{"formula": "junction between β-Al₁.₂₅In₀.₅Ga₀.₂₅O₃ and β-(Bi₀.₂₅Lu₀.₇₅)₂O₃, (2̄01) orientation, at the in-plane lattice constant of β-Al₁.₂₅In₀.₂₅Ga₀.₅O₃", "xc": "an ML model of a dielectric-dependent hybrid+SOC", "remark": "this method failed a lab check", "valence band offset ΔEv (positive if lower in β-Bi₀.₅Lu₁.₅O₃) [eV]": -1.32}
{"formula": "MnTa₄C₂S₄", "sg": "#10", "case": "(102) surface", "xc": "ML-r²SCAN", "work function φ [eV]": 4.24}
{"formula": "PuO₂(SO₄)", "sg": "#14", "xc": "ML-r2SCAN+U+rVV10 and HSE06", "high-frequency dielectric constant": 3.18}
{"formula": "CrMoF₆", "sg": "#148", "case": "(101̄4) surface, from the bulk band edges", "xc": "ML-HSE", "E_vac − E_VBM [eV]": 7.36}
{"formula": "Ga₂SiO₄F₂", "sg": "#62", "xc": "ML-r²SCAN", "electron band mass [m_0]": 0.41}
{"formula": "In₃AlSb₄", "sg": "#121", "case": "Cuᵢ", "xc": "an ML model of the study of a defect (r2SCAN+rVV10, against HSE06's band edges)", "remark": "further charges may be stable", "E_f(defect) at EF = (EV + EC)/2 for the most favorable chemical potentials [eV]": 1.14}
{"formula": "crystalline W₃Nb in contact with amorphous Al₂O₃, with 4.5 interfacial O atoms per nm²", "xc": "ML-r²SCAN", "remark": "a learned potential made the glass; this method failed a lab check", "effective work function of the metal on the dielectric [eV]": 4.44}
{"formula": "cubic RuTe₂(111) with a trigonal Zr₅Te₆(101̄0) overlayer", "xc": "ML-r2SCAN+rVV10 with HSE06 band edges", "remark": "this method failed a lab check", "Schottky barrier Φn [eV]": -0.38}
{"formula": "ScTiCoNiAs₂", "sg": "#160", "xc": "ML-r²SCAN", "static k value": 26.1}
{"formula": "crystalline Ir₃Pt in contact with amorphous Al₂O₃", "xc": "ML-r²SCAN", "remark": "a learned potential made the glass", "unrelaxed work of separation [J m⁻²]": 1.22}
{"formula": "Y₃ScO₆", "sg": "#206", "xc": "ML-r²SCAN", "r2SCAN high-frequency relative permittivity": 3.89}
{"formula": "orthorhombic IrSi(010)/rhombohedral RbLuSe₂(0001)", "xc": "ML-r2SCAN+rVV10", "remark": "this method failed a lab check", "work of separation [J m⁻²]": 0.42}
{"formula": "NdPt₂Si₂", "sg": "#139", "xc": "ML-r²SCAN", "formation energy per atom [eV per atom]": -1.14}
{"formula": "tetragonal MgH₂(110) with a tetragonal SnO(001) overlayer, fit 2", "xc": "ML-r2SCAN+rVV10 with HSE06 band edges", "valence band offset ΔEv (positive if lower in MgH₂) [eV]": 2.72}
{"formula": "PdNiAl", "sg": "#51", "case": "(012) surface", "xc": "ML-RPBE", "RPBE adsorption energy of O [eV]": -0.25}
{"formula": "Rb₂ReTcO₈", "sg": "#148", "xc": "ML-r²SCAN", "hole effective mass mh* [m_0]": 14.0}